ML-HSE06 predicts that LaMn$_3$Ga$_4$O$_{12}$ in R3m has a predicted band gap E$_g$ of 2.95 eV.
ML-r2SCAN+rVV10 gives amorphous La$_{29.4}$Te$_{8.8}$O$_{61.8}$ (remark: a learned potential made the glass) a ΔE$_{form}$ of -3.06 eV/atom.
ML-r2SCAN with HSE06 band edges gives the Si self-interstitial (Si$_{i}$) in Ca$_4$SiN$_4$ in P$\bar{1}$ (remark: further charges may be stable) a trap level E$_t$ − E$_v$ (0/-) of 2.14 eV.
ML-r2SCAN with HSE06's shift predicts that amorphous Si$_{19.8}$Zr$_{9.9}$Y$_{2.4}$B$_2$O$_{65.9}$ (remark: a learned potential made the glass; this method failed a lab check) has a predicted E$_g$ (Tauc) of 5.82 eV.
ML-r2SCAN+rVV10 with HSE06 band edges predicts that orthorhombic AlInN$_2$(100) [wurtzite (11-20)]/cubic ErAuSn(100) (remark: 4f levels left out) has a valence-band offset (AlInN$_2$ minus ErAuSn) of -2.10 eV.
ML-r2SCAN+rVV10 with HSE06 band edges predicts that a rhombohedral Ni$_3$Se$_2$(10$\bar{1}$1)/hexagonal WSe$_2$(0001) Schottky contact (remark: this method failed a lab check) has an n-type SBH of 0.81 eV.
ML-r2SCAN+rVV10 gives the (100) facet of BaBi$_2$O$_4$ in C2/m (from the bulk band edges) a VBM depth below vacuum of 4.80 eV.
ML-r2SCAN predicts that H-doped Al at 450 K has a free energy change per solute atom on segregation from the bulk to grain boundaries of -0.21 eV.
ML-HSE06 with spin–orbit coupling gives In0.125Al0.875As0.6875Sb0.3125/In0.75Al0.25As0.8125P0.1875 on InP(001) (remark: this method failed a lab check) a conduction-band offset (In$_{0.75}$Al$_{0.25}$As$_{0.8125}$P$_{0.1875}$ minus In$_{0.125}$Al$_{0.875}$As$_{0.6875}$Sb$_{0.3125}$) of -0.65 eV.
ML-r2SCAN gives BaZnB$_2$O$_5$ in C2 a low-frequency dielectric constant of 7.9.
ML-r2SCAN+rVV10 gives amorphous Si–La–O–N (21.4 at.% Si, 19.7 at.% La, 31.8 at.% O and 27.1 at.% N) (remark: a learned potential made the glass) a ρ of 4.90 g/cm3.
ML-r2SCAN+rVV10 gives bilayer SiP (remark: this method failed a lab check) a work of separation of 0.255 J/m^2.